Estimated by a model fitted to DFT

When P4/mmm MnIr(110) on P21/m Bi2In4S9(001) is calculated with ML-r2SCAN+rVV10 (remark: this method failed a lab check: work of separation), the work of separation (WoS) is 2.27 J m⁻².
We ran ML-r2SCAN+rVV10 on the NiGe(101)/SmRh(110) interface and found that its work of separation (WoS) is 2.8 J m⁻².
We ran ML-r2SCAN+rVV10 on the Pt3Si(11-1)/Co2B(110) interface and found that its work of separation (WoS) is 4.16 J m⁻².
We ran ML-r2SCAN+rVV10 on the CuScO2(11-20)/CdF2(110) interface and found that its work of separation (WoS) is 1.64 J m⁻².
We ran ML-r2SCAN+rVV10 on Pm-3m VIr3(100) on Cmcm ScSi(111) and found that its work of separation (WoS) is 4.68 J m⁻².
We ran ML-r2SCAN+rVV10 on the ScPt3(111)/NdHg(111) interface and found that its work of separation (WoS) is 3.14 J m⁻².
We ran ML-r2SCAN+rVV10 on the RbHoSe2(10-11)/MgGeN2(100) interface and found that its work of separation (WoS) is 0.79 J m⁻².
We ran ML-r2SCAN+rVV10 on the VP(10-10)/SiC(111)B (F-43m) interface (remark: this method failed a lab check: work of separation) and found that its work of separation (WoS) is 2.38 J m⁻².
We ran ML-r2SCAN+rVV10 on the Tc(10-10)/Zr(0001) interface and found that its work of separation (WoS) is 4.87 J m⁻².
We ran ML-r2SCAN+rVV10 on P-6m2 WN(0001) on Pnma LaRhO3(110) (remark: this method failed a lab check: work of separation) and found that its work of separation (WoS) is 3.23 J m⁻².
When the YNi2(100)/ZrAl3(001) interface is calculated with ML-r2SCAN+rVV10, the work of separation (WoS) is 3.36 J m⁻².
When R-3m MoB2(10-14) on Fm-3m InTe(111) is calculated with ML-r2SCAN+rVV10, the work of separation (WoS) is 1.48 J m⁻².
We ran ML-r2SCAN+rVV10 on the Be(0001)/AgBr(110) interface (remark: this method failed a lab check: work of separation) and found that its work of separation (WoS) is 0.96 J m⁻².
When the TaN(10-10) (P-62m)/Nb5Ge3(101) interface is calculated with ML-r2SCAN+rVV10, the work of separation (WoS) is 4.59 J m⁻².
We ran ML-r2SCAN+rVV10 on the t-ZrO2(001)/CaHI(001) interface and found that its work of separation (WoS) is 0.23 J m⁻².
We ran ML-r2SCAN+rVV10 on the Ta5Si3(101)/ScAl3(111) interface and found that its work of separation (WoS) is 3.24 J m⁻².
We ran ML-r2SCAN+rVV10 on Pm-3m ZrRh3(110) on P4/nmm LaCuOS(102) (remark: this method failed a lab check: work of separation) and found that its work of separation (WoS) is 2.04 J m⁻².
When the MgAg(110)/Mn2Au(001) interface is calculated with ML-r2SCAN+rVV10, the work of separation (WoS) is 2.15 J m⁻².
We ran ML-r2SCAN+rVV10 on the Sr2Si(100)/MgTi2O5(110) interface and found that its work of separation (WoS) is 1.19 J m⁻².
We ran ML-r2SCAN+rVV10 on Cmcm ZrSi2(010) on I41/amd YSi2(001) and found that its work of separation (WoS) is 3.03 J m⁻².
When the CaMgC2O6(10-14)/SrMg2N2(0001) interface is calculated with ML-r2SCAN+rVV10, the work of separation (WoS) is 0.69 J m⁻².
When the TaB(111)/Pb2OClF(001) interface is calculated with ML-r2SCAN+rVV10 (remark: this method failed a lab check: work of separation), the work of separation (WoS) is 1.31 J m⁻².
When the LaSe(100)/Sr2TiO4(001) interface is calculated with ML-r2SCAN+rVV10 (remark: this method failed a lab check: work of separation), the work of separation (WoS) is 0.76 J m⁻².
When the Ru(0001)/LaMg3(111) interface is calculated with ML-r2SCAN+rVV10, the work of separation (WoS) is 3.31 J m⁻².